Estimates, from a fitted model

For each compound: ML-estimated lattice constant a [nm]; ML-estimated Debye temperature Θ_D [K]; ML-estimated Young's modulus [GPa]; ML-estimated polycrystalline bulk modulus [GPa]; ML-estimated formation enthalpy [eV per atom]
Na2SSiO6 (space group I41/acd): 0.814 544 94 66 -2.30
Eu1 H2 Na1 Nd1 Se2 (space group No. 139): 0.4449 252 68 43 -1.44
Bi2 Cu1 Se4 (space group No. 82): 0.730 158 39.7 41 -0.32
Li2 Ni1 Pb1 (space group No. 216): 0.631 243 67 60 -0.29
huntite-type LuAl$_{3}$B$_{4}$O$_{12}$: 0.917 703 247 200 -3.16
Bi3 Ca3 Tm1 (space group No. 220): 0.905 194 62 43 -1.00
Ba3 Cu2 O2 Sb2 (space group No. 139): 0.4435 235 75 57 -1.56
Cs$_{2}$TeBr$_{1.2}$I$_{4.8}$ (space group No. 225): 1.157 108 16.3 13 -0.96